# A fitted model's guesses for known or invented materials (not first-principles results)

At the ML-r²SCAN+rVV10 level, Ni3CrO4(SO4)2 (space group P-1) shows a hole mass of 6.9 m_e.
At the ML-r²SCAN+rVV10 level, the SiSb homobilayer (remark: this method failed a lab check) shows a work of separation of 0.275 J/m².
At the ML-r²SCAN and HSE06 level, MgCaBaF6 (space group P-31c) shows an electronic permittivity of 1.97.
According to ML-r²SCAN with HSE06 band edges, Mo8P5 on diamond(111) (remark: this method failed a lab check) has an electron barrier of 4.26 eV.